Estimates, from a fitted model

For each compound: ML-estimated formation enthalpy [eV per atom]; ML-estimated highest phonon frequency [cm⁻¹]; ML-estimated thermal conductivity λ [W/m·K]; ML-estimated Debye temperature Θ_D [K]; ML-estimated rigidity modulus [gigapascals]
Yb0.3Te3B1.7 = -0.19 743 2.39 180 14.6
Li9SrRbAlN5 = -0.67 771 2.06 500 37.2
PtWF6 (#148) = -2.10 699 1.44 160 9.3
LaSeI (#62) = -2.07 186 0.84 180 17.9
LuMo2 = -0.03 300 27.1 270 53
P21/c Na3O4 = -1.17 880 2.77 410 19.7
CoBF6 (#148) = -2.56 984 3.30 350 22.3
Mn3N = -0.31 572 12.3 480 90
K3Y3SiF16 = -3.94 663 1.50 350 23.2
BaNa4Zn4S7 = -1.29 375 0.99 290 22.8
cadmium selenate = -1.09 895 3.83 310 27.4
YGa3 = -0.59 217 41.8 280 36.7
Ba3Pt4 (#139) = -0.78 178 10.9 160 21.8
Bi3HSe3I4 = -0.30 786 0.484 120 9.7
CaAl9Cu = -0.16 370 40.7 420 34.0
cesium selenide = -1.32 102 0.78 110 5.8
Y3Ga2 = -0.64 198 2.23 270 34.1
FeAg2SnO4 = -1.17 655 2.86 280 31.6
NaTlF4 = -2.30 413 1.72 260 21.4
Tl2Fe = 0.24 154 7.9 140 16.5
Bi2Br4O13 = -0.29 830 1.07 230 17.8
strontium orthogermanate = -2.86 793 2.61 400 43.7
SrBr2O6 = -0.82 827 1.63 260 16.2
Al5PdPt4 = -1.01 378 19.3 340 78